# Learned estimates of DFT results for possibly hypothetical materials (not first-principles results)

ML-r2SCAN+rVV10 gives Rb₂TeSeS (Cc) a Young's modulus of 25.9 GPa. ML-DFT-r2SCAN gives Ba4Ti4SiN7 (P-42m) a Young's modulus of 101 GPa.